A fitted model's guesses (not calculations)

BiOCl (001)/MgSnO3 (010) [Pnma] stack; ML-r²SCAN+rVV10 (remark: this method failed a lab check); ideal work of separation (W_sep): 0.52 J m⁻²
a-SiO2/(Yb,Sr)O_x/a-HfO2 (Yb:Sr = 75:25 in the interlayer); ML-r²SCAN (remark: a learned potential made the glass; this method failed a lab check; the HfO2 is largely crystalline); threshold voltage shift ΔV_th: -0.528 V
Li3Sb (100) grown on AgScO2 (01-12); ML-r²SCAN+rVV10 with HSE06 band edges; valence band step from the substrate to the film: 2.88 eV
amorphous GaAsSe (atomic ratio Ga:As:Se = 11:32:57); an ML model of a learned potential; ρ: 4.40 g/cm3
V3B2 (201)/cubic ZrO2 (111) stack, lattice match 2; ML-r²SCAN+rVV10 (remark: this method failed a lab check); ideal work of separation (W_sep): 1.99 J m⁻²
double-layer Mn2SbTe2; ML-r²SCAN+rVV10 (remark: this method failed a lab check); work of adhesion (W_ad): 0.441 J m⁻²
SrLaLu3O7 (Cmm2), zirconium on the lanthanum site (ZrLa), at the defect's most favorable μ limit; ML-r²SCAN with HSE06 band edges (remark: further charges may be stable); formation energy for E_F in the middle of the band gap: -0.03 eV
PtCOCl2 (P4_2/m); ML-r²SCAN; high-frequency relative permittivity: 3.48